Machine-learning estimates, not calculations

With ML-HSE06, we obtain for a nearest-neighbor Be_{Hf}–N_{O} pair in monoclinic HfO₂ an E_b for (Be_{Hf}–N_{O})⁺ formed from Be_{Hf}⁻ + N_{O}²⁺ (positive if bound) of 3.74 eV.
Calculations on a nearest-neighbor Cuᵢ–Naᵢ pair in diamond (C) with ML-estimated HSE06 (remark: shallow levels aren't counted) yield a (2+/+) defect level above the top of the valence band of 1.96 eV.
With estimated HSE06, we obtain for a nearest-neighbor C_{Be}–N_{O} pair in wurtzite BeO (remark: shallow levels aren't counted) a (+/-) defect level below the bottom of the conduction band of 3.3 eV.
With ML-r²SCAN, we obtain for V_{Ti}-mediated Ta_{Ti} diffusion in rocksalt TiC (space group Fm-3m, cubic) a migration barrier of 5.67 eV.
With ML-predicted HSE06, we obtain for a nearest-neighbor N_{Si}–Niᵢ pair in sinoite (Si₂N₂O) an E_b for (N_{Si}–Niᵢ)²⁻ formed from N_{Si}²⁻ + Niᵢ⁰ (positive if bound) of 2.62 eV.
With surrogate HSE06, we obtain for Ti on Ga's site next to interstitial H in zinc-blende GaSb (space group F-43m) an E_b for E_F = E_v + E_g/2 (positive if bound) of 0.54 eV.
With ML-predicted HSE06, we obtain for a nearest-neighbor Al_{Si}–V_{Si} pair in α-quartz SiO₂ (space group P3₂21, trigonal) an E_b for (Al_{Si}–V_{Si})⁺ formed from Al_{Si}⁺ + V_{Si}⁰ (positive if bound) of 2.44 eV.
With ML-estimated r²SCAN, we obtain for V_{C}-mediated Bi_{C} diffusion in 4H-SiC (space group P6₃mc, hexagonal) (q=-1) a migration barrier of 4.84 eV.
Calculations on a nearest-neighbor Cl_{As}–Liᵢ pair in zincblende GaAs (space group F-43m, cubic) with ML-estimated HSE06 yield an E_b for (Cl_{As}–Liᵢ)⁻ formed from Cl_{As}⁰ + Liᵢ⁺ + 2 e⁻ (positive if bound) of 0.35 eV.
Calculations on a nearest-neighbor As_{Al}–Kᵢ pair in 2H-AlN with estimated HSE06 yield an E_b for n-type limit, E_F = E_c (positive if bound) of 2.03 eV.
With ML-estimated HSE06, we obtain for a nearest-neighbor In_{Zr}–P_{Zr} pair in m-ZrO₂ (remark: shallow levels aren't counted) a (+/0) defect level above the top of the valence band of 0.72 eV.
Calculations on Y on In's site next to interstitial C in bixbyite In2O3 (space group Ia-3) with ML-predicted HSE06 yield an E_b for (Y_{In}–Cᵢ)⁰ formed from Y_{In}⁰ + Cᵢ⁰ (positive if bound) of 0.25 eV.